These calculated values have been blurred a little, so none is exact

compound & symmetry & case & functional & remark & result \\
\hline
wurtzite AlN & P63mc & interstitial N beside S substituting for N & approximate HSE06 & the host may rearrange around S_N–N_i(+2) & energy lowering upon pairing, S_N(+1) + N_i(+1) → S_N–N_i(+2) -1.03 eV \\
4H-SiC & - & S substituting for C and the Si vacancy side by side & approximate HSE06 & S_C–v_Si can rearrange into a lower defect; v_Si can rearrange into a lower defect & E_B (neutral) 6.47 eV \\
hafnon, HfSiO4 & - & substitutional La on the Hf sublattice next to La replacing a Hf atom & approximate HSE06 & - & binding energy (positive if they attract) (La_Hf(-1) + La_Hf(0) → La_Hf–La_Hf(-1)) -0.07 eV \\
diamond cubic Si & Fd-3m & complex of B substituting for Si and Sb replacing a Si atom & approximate HSE06 & - & binding energy for E_F pinned at the conduction band's bottom 0.68 eV \\